Neural-network predictions for real and hypothetical materials (not calculations)

Calculations on Cu3Au(111) on In2O3(01−12) (corundum structure) with ML-r2SCAN+rVV10 (remark: this method failed a lab check) yield a work of separation of 1.58 J/m².
Calculations on the (211) surface of MgMn2S4 [Imma] with ML-r²SCAN yield an ionization energy of 5.69 eV.
With ML-HSE06 + SOC, we obtain for the Hg0.5Mg0.5S0.8125Te0.1875/AlAs0.125Sb0.875 heterojunction grown on InAs(001) (remark: this method failed a lab check) an electron barrier from the first layer into the second of 1.17 eV.
Calculations on amorphous Al0.41Zr0.39Nb0.2O1.9 with ML-r2SCAN+rVV10 (remark: a learned potential made the glass) yield a density of 4.57 g/cm³.
Calculations on CuAl2/c-BN(001) with ML-r2SCAN with HSE06 band edges (remark: this method failed a lab check) yield an electron barrier of 2.76 eV.
With ML-GGA-PBEsol, we obtain for tetragonal Sn4Pd5FeHf4 [P-42m] a shear modulus of 47.1 GPa.
With ML-r²SCAN, we obtain for orthorhombic TiZrCuSe4 [Imma] a plasma frequency of 1.93 eV.
With ML-r²SCAN, we obtain for Au2Ga2SiO4 [R-3] a plasma frequency of 2.48 eV.